Estimates, from a fitted model

For each compound: ML-estimated bulk modulus [GPa]; ML-estimated thermal conductivity [W/(m K)]; ML-estimated enthalpy of formation ΔH_f [eV/atom]; ML-estimated atomic volume Ω [Å³]
Hf2O5Sr | 150, 3.32, -3.74, 13.37
Fe8GeSn3 | 120, 8.1, 0.02, 14.16
MnO2Pd | 150, 36.9, -1.43, 11.77
Ba2.85Ca0.15NbMoO8.5 | 74, 1.16, -2.96, 14.93
tetraboron silicide (SiB4) | 170, 46.4, -0.05, 9.71
Be2O14P3Rb3Sr3 | 69, 1.43, -2.99, 13.97
Sb2Se0.18S2.82 | 28, 0.96, -0.28, 24.5
Ba1.68Cu0.32LaPO6 | 80, 1.80, -3.21, 15.55
Fe2.54Ti0.46Rh4 | 210, 21.2, -0.27, 13.57
Al1.01Co0.4653Cu0.0297Ni0.495 | 170, 39.0, -0.59, 12.02
EuH | 28, 3.65, -0.53, 20.3
Pb0.92Sr0.08Se (Fm-3m, cubic) | 51, 1.21, -0.61, 29.0
InSc | 67, 30.6, -0.54, 22.7
Co4Ir2Li3O12 | 120, 4.51, -1.39, 9.99
CaRb2 | 4.4, 27.6, 0.05, 70.5
Cr0.8Re0.2O2 | 210, 8.4, -2.12, 9.93